Estimates, from a fitted model

# ML-estimated energy gap [electron volts]
As2Se: 1.04
Sn0.22Pb0.78S: 0.91
Sr2Zn0.7Ni0.3TeO6: 3.97
Ga0.75Al0.25TaO4: 4.67
Al0.45Cd0.37Sb0.63Te0.55: 1.20
Mn2RuO4: 1.47
Nb10S40I3: 1.47
Tc2ZnH8O12 [P-1]: 3.37
NaCdP: 1.07
Sr2V4(TeO6)3: 2.53
HgCd3S4: 1.80
EuReH9: 2.50
Rb3Y2Cl9: 6.50
Mn0.71Zn0.29Ga2Se4: 2.47
CsIn5Se8: 1.94
As0.04GaN0.96: 2.85
HoGaO3: 5.09
SrSbNO2 [Pm-3m]: 2.28
H2O0.9Se0.1: 5.24
MgFe2S3: 0.79
AlP(MoS4)2: 1.58
RbGd2Ag3S5: 2.24
AgICl2: 2.04
Ca2CdTe0.3Mo0.7O6: 3.02
Sn0.9Y0.1O2: 4.09
GaSb0.04As0.96: 1.26
RbTaTe2O7: 3.97
Ca4ZnRe2O12: 2.74
SrTbCl5: 6.20
EuTa0.9As0.1O4: 4.09
Ba3Tm2As4O16: 4.76
CsAsWO6: 3.58